Ti$_{2}$NbGa (space group Fm$\bar{3}$m, no. 225), (1 0 0) slab; ML-r²SCAN; vacuum work function: 3.7 eV
Hf$_{6}$Si$_{3}$GePb$_{2}$O$_{24}$ (space group Pban, no. 50); ML-r²SCAN; conduction-band effective mass: 0.6 m_e
CsLa$_{4}$InTe$_{4}$ (space group P$\bar{3}$m1, no. 164), (0001) slab; ML-r²SCAN+rVV10; vacuum work function: 1.4 eV
HfZrTi2As2 (space group R-3m), (0001) surface; ML-r²SCAN; surface formation energy: 1.9 J/m²
C$_{15}$H$_{16}$N$_{4}$O (space group P$\bar{1}$, no. 2); ML-r²SCAN+rVV10; valence-band hole effective mass: 9 m_e
tetragonal MoO$_{2}$(001)/La$_{2}$O$_{2}$S(0001) stack, lattice match 2; ML-r²SCAN+rVV10 with HSE06 band edges (remark: this method failed a lab check); Schottky barrier height for electrons: 1.7 eV
Cu$_{2}$H$_{25}$C$_{25}$N$_{5}$O$_{3}$ (space group Pm, no. 6); ML-r²SCAN; static dielectric constant: 3.9
interface between SnP$_{3}$ and InP(110); ML-r²SCAN; γ$_{int}$: 0.7 J/m²